Estimates, from a fitted model

# ML-estimated modulus of elasticity [gigapascals]; ML-estimated Debye temperature [K]; ML-estimated hardness [GPa]; ML-estimated formation enthalpy [eV/atom]; ML-estimated atomic volume Ω [Å³]
FeSiN<sub>2</sub> = 275 690 13.7 -0.78 10.4
NbCrV = 164 400 6.1 -0.04 14.7
CdP = 79 260 2.93 -0.17 21
Mn<sub>3</sub>Ga<sub>0.82</sub>Sn<sub>0.18</sub>C = 185 420 6.8 -0.17 12.0
Nb<sub>2</sub>NiC = 241 410 9.6 -0.44 13.1
Ca<sub>0.7</sub>Zr<sub>0.3</sub>N = 169 510 8.3 -1.45 14.9
Nb<sub>5</sub>P<sub>4</sub> = 256 460 10.2 -0.92 16.1
Si<sub>0.02</sub>Ge<sub>0.98</sub> = 115 370 6.8 -0.03 23
Ti0.35W0.65C = 512 630 29.5 -0.46 10.3
ZrN0.9163O0.0187 = 382 560 18.9 -1.94 12.1
CrCoZr = 152 360 7.6 -0.21 14.8
Cd<sub>0.99</sub>Bi<sub>0.01</sub>O = 125 340 3.81 -1.32 13.0
Ti0.95Mn0.05Si2 = 273 690 9.9 -0.57 14.0
Nb<sub>7</sub>Fe<sub>6</sub> = 227 400 12.3 -0.09 14.5
Ta<sub>0.231</sub>Hf<sub>0.099</sub>Co<sub>0.45</sub>Al<sub>0.22</sub> = 256 390 11.6 -0.48 14.0
Li<sub>2</sub>CuGeSe<sub>4</sub> = 43.6 250 2.45 -0.73 22